Estimated by a model fitted to DFT

{"formula": "wurtzite AlN", "sg": "P63mc", "case": "Si_N-Mg_Al", "xc": "surrogate HSE06 hybrid DFT", "E_bind (Mg_Al^{-} + Si_N^{0} ⇌ (Mg_Al-Si_N)^{-}, positive means attraction) [eV]": 0.17}
{"formula": "wurtzite ZnO", "sg": "P63mc", "case": "N_i-Cu_Zn", "xc": "estimated HSE06 hybrid DFT", "remark": "shallow levels aren't counted", "trap level Et − Ev (2+/+) [eV]": 0.57}
{"formula": "zinc-blende InP", "sg": "F-43m", "case": "Ga_In-F_P", "xc": "estimated HSE06 hybrid DFT", "remark": "shallow levels aren't counted", "trap depth Ec − Et (2+/0) [eV]": 0.44}
{"formula": "rutile SnO2", "case": "Nb_Sn-La_Sn", "xc": "ML-estimated HSE06 hybrid DFT", "remark": "shallow levels aren't counted", "trap level Et − Ev (+/0) [eV]": 0.44}
{"formula": "GaP", "sg": "F-43m", "case": "Co interstitial migration, zinc-blende, q=+2", "xc": "surrogate HSE06 hybrid DFT", "migration barrier [eV]": 0.81}
{"formula": "MgO", "sg": "Fm-3m", "case": "interstitial Cu next to interstitial Cu", "xc": "ML-predicted HSE06 hybrid DFT", "remark": "shallow levels aren't counted", "trap level Et − Ev (4+/3+) [eV]": 1.77}
{"formula": "cuprite Cu2O", "case": "Sc_Cu-Ag_Cu", "xc": "ML-predicted HSE06 hybrid DFT", "E_bind (Ag_Cu^{0} + Sc_Cu^{0} ⇌ (Ag_Cu-Sc_Cu)^{0}, positive means attraction) [eV]": 0.19}
{"formula": "2H-WSe2", "sg": "P63/mmc", "case": "C_i-Ga_Se", "xc": "estimated HSE06 hybrid DFT", "remark": "shallow levels aren't counted", "trap level Et − Ev (+/0) [eV]": 0.6}
{"formula": "3C-SiC", "sg": "F-43m", "case": "V_Si-P_C", "xc": "estimated HSE06 hybrid DFT", "E_bind (P_C^{+} + V_Si^{-} + e⁻ ⇌ (P_C-V_Si)^{-}, positive means attraction) [eV]": 2.92}
{"formula": "Si2N2O", "sg": "Cmc21", "case": "C on Si's site next to Te on N's site", "xc": "ML-HSE06 hybrid DFT", "remark": "shallow levels aren't counted", "trap level Et − Ev (−/3−) [eV]": 6.28}
{"formula": "B3 AlAs", "case": "W_Al-Be_Al", "xc": "ML-HSE06 hybrid DFT", "remark": "shallow levels aren't counted", "trap level Et − Ev (2+/+) [eV]": 0.58}
{"formula": "ZrSiO4", "sg": "I41/amd", "case": "Ga migration by the interstitial mechanism, zircon-type, charge +3", "xc": "ML-predicted r2SCAN meta-GGA", "migration barrier [eV]": 0.3}